* Ag2Au3Ge(100) slab (space group P21/m, #11): ML-r²SCAN tensile surface stress averaged over directions 1.2 N/m
* LiInPdF6 (space group P42nm, #102): ML-r2SCAN shifted to the HSE06 gap refractive index at 589 nm (along c) 1.6